Task: estimate the ML-r²SCAN+rVV10 result for tetragonal Ag5 La4 Sb7 (I-42m).
Answer: interband contribution to ε_2 at 1.5 eV 13.2

Task: estimate the ML-r2SCAN meta-GGA result for tetragonal Ag4 Ca4 Ge3 Rh2 (I422).
Answer: interband contribution to ε_2 at 1.5 eV 16.6

Task: estimate the ML-r2SCAN meta-GGA result for monoclinic Ag4 Al2 Ca3 (C2/m).
Answer: interband contribution to ε_2 at 1.5 eV 19.8

Q: What does ML-r2SCAN meta-GGA give for ZnAu6Sn2 (C2/m)?
A: The interband contribution to ε_2 at 1.5 eV is 28.8.

Q: What does ML-r2SCAN meta-GGA give for Mg3Zn (P63/mmc)?
A: The interband contribution to ε_2 at 1.5 eV is 52.5.

Q: What does ML-r2SCAN meta-GGA give for Sr3Ni2Sn4 (C2/m)?
A: The interband contribution to ε_2 at 1.5 eV is 15.4.

Task: estimate the ML-r2SCAN meta-GGA result for orthorhombic As3 Cu7 Ni5 Sb14 (Pnnm).
Answer: interband contribution to ε_2 at 1.5 eV 34.7

Task: estimate the ML-r²SCAN+rVV10 result for cubic Se8 Sn6 Y1 (Fm-3m).
Answer: interband contribution to ε_2 at 1.5 eV 4.81

Q: What does ML-r2SCAN meta-GGA give for monoclinic Ag1 Al1 Ba2 Mg6 (C2/m)?
A: The interband contribution to ε_2 at 1.5 eV is 28.0.

Task: estimate the ML-r2SCAN meta-GGA result for tetragonal As1 Cu1 Ga1 Pd4 (P4/mmm).
Answer: interband contribution to ε_2 at 1.5 eV 22.8

Task: estimate the ML-r2SCAN meta-GGA result for rhombohedral Al14 Ge3 Sc8 Si9 (R3m).
Answer: interband contribution to ε_2 at 1.5 eV 27.8

Task: estimate the ML-r2SCAN meta-GGA result for rhombohedral Au1 C1 Zr6 (R-3).
Answer: interband contribution to ε_2 at 1.5 eV 29.0

Q: What does ML-r2SCAN meta-GGA give for RhPd3Pt2 (Ibam)?
A: The interband contribution to ε_2 at 1.5 eV is 33.0.

Task: estimate the ML-r2SCAN meta-GGA result for tetragonal Ba2 Ga1 Pt4 Si3 (P-4m2).
Answer: interband contribution to ε_2 at 1.5 eV 21.0

Task: estimate the ML-r2SCAN meta-GGA result for tetragonal Ag1 Ga1 Rh2 (P4/mmm).
Answer: interband contribution to ε_2 at 1.5 eV 17.9

Q: What does ML-r2SCAN meta-GGA give for Rh2TiSb (I4/mmm)?
A: The interband contribution to ε_2 at 1.5 eV is 21.6.